According to ML-DD-RSH-CAM, Sb on Ge's site in ZnGeO3 (R3c) (remark: further charges may be stable) has a (0/+) defect level above the top of the valence band of 5.0 eV.
At the ML-HSE06 level, a barium substitutional on cesium (BaCs) in cesium tetratitanate (C2/m, no. 12) (remark: further charges may be stable) shows a (0/+) defect level above the top of the valence band of 4.1 eV.
According to ML-r2SCAN with HSE06 band edges, antisite germanium on the antimony sublattice (GeSb) in BaGe$_7$Sb$_{10}$ (Pc, no. 7) (remark: further charges may be stable) has a (0/+) defect level above the top of the valence band of 0.0 eV.
At the ML-HSE06 level, Ho on Sn's site in CaSnF6 (R-3) (remark: further charges may be stable; 4f levels left out) shows a (0/+) defect level above the top of the valence band of 1.0 eV.